Approximate values: calculated results with some random noise added.

Checked the approximate r2SCAN+rVV10 with HSE06 band edges conduction offset (film less substrate) for LaInO3(100)/BiScO3(010) and got about 0.7 eV.
The approximate r2SCAN+rVV10 with HSE06 band edges functional places the conduction offset (film less substrate) for Cu2WS4(001)/ThCl4(001) at -1.44 eV.
The entry for HfSiO4(110)/MnF2(101) records the approximate r2SCAN+rVV10 with HSE06 band edges conduction offset (film less substrate) as 1.54 eV.
If you need the conduction offset (film less substrate) for P-3m1 MgAl2C2(0001) on F-43m ZnTe(110), approximate r2SCAN+rVV10 with HSE06 band edges gives 0.85 eV.
If approximate r2SCAN+rVV10 with HSE06 band edges is used for CaF2(111)/ScN(100), the resulting conduction offset (film less substrate) is about 2.32 eV.
This section concerns F-43m BAs(110) on Fd-3m Si(111), whose conduction offset (film less substrate) in approximate r2SCAN+rVV10 with HSE06 band edges is 0.2 eV.
Modelling KI(110)/InP(110) with approximate r2SCAN+rVV10 with HSE06 band edges, one finds that the conduction offset (film less substrate) is about 1.27 eV.
The approximate r2SCAN+rVV10 with HSE06 band edges number for the conduction offset (film less substrate) of SrBi2Ta2O9(100)/SrTiO3(100) is 0.30 eV.
This section concerns ZnTe(110)/trigonal SiO2(01-11), whose conduction offset (film less substrate) in approximate r2SCAN+rVV10 with HSE06 band edges is -2.67 eV.
Question: For As2Te3(001)/GeSb2Te4(0001), what is the conduction offset (film less substrate) in approximate r2SCAN+rVV10 with HSE06 band edges? Answer: 0.41 eV.
As for tetragonal GeO2(100)/orthorhombic BaTiO3(100), the conduction offset (film less substrate) with approximate r2SCAN+rVV10 with HSE06 band edges comes out at about -1.4 eV.
The predicted conduction offset (film less substrate) for I-42m Cu2ZnGeSe4(001) on Fm-3m SrO(100), using approximate r2SCAN+rVV10 with HSE06 band edges, is -3.4 eV.
